Estimates for ideal, clean interfaces

| Formula | Method | Remark | Work of separation [J/m²] |
|---|---|---|---|
| ThTe(110) on HfGeTe$_4$(010) | estimated r2SCAN+rVV10 | this method failed a lab check: work of separation | 0.9 |
| Mo(110) on Li2SiO3(100) (lithium metasilicate structure) | estimated r2SCAN+rVV10 | this method failed a lab check: a work of adhesion's change between two substrates | 0.7 |
| Ta$_2$Se(001) on Pm(0001) | estimated r2SCAN+rVV10 | - | 1.5 |
| La$_2$O$_2$S(0001) on Hf$_2$N$_2$S(01$\bar{1}$1) | estimated r2SCAN+rVV10 | - | 1.3 |
| V$_3$Sb(110) on WTe$_2$(001) | estimated r2SCAN+rVV10 | - | 2 |
| monoclinic Al$_2$O$_3$(100) on Cu$_2$CdGeSe$_4$(001) | estimated r2SCAN+rVV10 | - | 0.4 |
| Mo$_2$B(211) on Pt(100) | estimated r2SCAN+rVV10 | - | 5.2 |
| P42/mnm MoO2(001) on P63/mmc BaNiO3(11-20) | estimated r2SCAN+rVV10 | this method failed a lab check: work of separation | 2 |